Task: estimate the ML-r2SCAN+U+rVV10 result for Ni3As2Cl9 in P4bm.
Answer: hole density of states mass 4.8 m_e

Task: estimate the ML-r2SCAN+rVV10 result for actinium bismuth ruthenium oxide (AcBiRuO5) in P21/c.
Answer: magnetisation 0.000 T

Q: What does ML-r2SCAN give for Ca3Cu8O11 in Ama2?
A: The total infrared intensity is 10925 km/mol.

Q: What does ML-rev-vdW-DF2 give for Hf2SI2 in Cc?
A: The states at Fermi level is 0.178 per eV per atom.

Q: What does ML-r2SCAN give for indium scandium nitride (InSc2N3) in Cmc21?
A: The highest polar longitudinal frequency is 738 cm-1.

Task: estimate the ML-r2SCAN, against HSE06's band edges result for Zn_i in TlO(OH) in P21/c.
Answer: defect's deepest level, from the nearer band edge 0.248 eV

Q: What does ML-r2SCAN give for PdS2 in C2/c?
A: The predicted gap slope with log volume is 2.41 eV.

Task: estimate the ML-r2SCAN+U result for Mo4O4(SbO4)5 in Cc.
Answer: electron density of states mass 2.9 m_e